compound & symmetry & system & theory & result \\
\hline
orthorhombic CdSSeZn & Pna2_1 & temperature: 300 & ML-r2SCAN+rVV10 & mean lattice thermal conductivity with one isotope of each element at 300 K by the Boltzmann equation in r2SCAN 7.1 W/(m K) \\
monoclinic AlAs2Ba4Rb2S12 & P2_1/m & T = 300 K & ML-r2SCAN+rVV10 & isotopically pure lattice thermal conductivity 0.50 W/(m K) \\